Machine-learning estimates for real and hypothetical materials (not calculations)

[ML-r2SCAN] orthorhombic Al2ScIrO8 [Cmmm, #65]: unscreened plasma frequency = 0.98 eV
[ML-r2SCAN] monoclinic UFeZn2 [P21/m, #11]: unscreened plasma frequency = 2.48 eV
[ML-r2SCAN] Pd5Ge [C2/m]: unscreened plasma frequency = 4.44 eV
[an ML model of the bands' velocities (r2SCAN, with PBEsol's spin-orbit correction)] trigonal Cr2Te2Pt10Se9 [P3m1, #156]: r2SCAN plasma frequency = 2.58 eV
[ML-r2SCAN] orthorhombic BiRe3O6 [Cmmm, #65]: unscreened plasma frequency = 2.92 eV
[ML-r2SCAN] hexagonal Sr5Be5Si [P-6m2, #187]: unscreened plasma frequency = 2.44 eV
[ML-r2SCAN] tetragonal MgLaZr [I4mm, #107]: unscreened plasma frequency = 3.10 eV
[ML-r2SCAN] monoclinic Sr5Ni2 [C2/c, #15]: unscreened plasma frequency = 1.81 eV